# Approximate values from a learned model

Calculations on Mg3Si2Ag6Sn3Te15 (space group Cc) (temperature: 300) with ML-r2SCAN yield a lattice contribution to the thermal conductivity at 300 K (directional average, single isotope per element, r2SCAN + BTE) of 0.5 W/m-K.
Calculations on a R3̄c Ti₂O₃ (0001)/P6̄m2 InSe (0001) Schottky contact with ML-r2SCAN+rVV10 with HSE06 band edges (remark: this method failed a lab check) yield a ΦBn of 0.0 eV.
Calculations on In₀.₃₁₂₅Ga₀.₆₈₇₅As₀.₇₅Sb₀.₂₅/InAs₀.₀₆₂₅P₀.₉₃₇₅ on a (001) GaSb substrate with ML-HSE06 + spin-orbit coupling (remark: this method failed a lab check) yield a valence band offset (In₀.₃₁₂₅Ga₀.₆₈₇₅As₀.₇₅Sb₀.₂₅ relative to InAs₀.₀₆₂₅P₀.₉₃₇₅) of 0.6 eV.
With ML-r2SCAN+rVV10, we obtain for the Fm3̄m CaO (100)/P6/mmm TaB₂ (101̄1) interface (remark: this method failed a lab check) a work of separation (WoS) of 1.0 J m⁻².
With ML-r2SCAN+U, we obtain for triclinic V₉Sb₇O₃₂ (space group P1̄) an estimated band gap of 0.6 eV.
With ML-HSE06, we obtain for La₂O₃/Ta₂O₅-doped SiO₂ glass (12.2 mol% La₂O₃ and 9.8 mol% Ta₂O₅) (remark: a learned potential made the glass) an estimated Eg including tail states of 5.4 eV.
With ML-r2SCAN, we obtain for Sm2W2C3 (space group C2/m) a compression modulus of 171 GPa.
With ML-HSE06, we obtain for triclinic Ti₃Se₄ (space group P1̄) an estimated band gap of 0.2 eV.
Calculations on the (110) surface of CeAu4Mn2 (space group I4/mmm) with an ML model of the study of adsorption in HSE06 (starting from r2SCAN's structures) yield a HSE06 adsorption energy of CO of -0.8 eV.
Calculations on trigonal NbTaBaO₆ (space group P3̄) with ML-r2SCANh (remark: without LO-TO splitting) yield an ω_max(Γ) of 792 cm⁻¹.
With ML-r2SCAN with HSE06 band edges, we obtain for erbium at the barium position (Er_Ba) in hexagonal BaGaBO₃F₂ (space group P6₃/m) (in the growth that favours it most) (remark: further charges may be stable) a formation energy with the Fermi level at midgap of 1.6 eV.
With ML-HSE06, we obtain for tetragonal GaSr₇C₂N₁₁ (space group P4₂/mmc) an estimated band gap of 1.9 eV.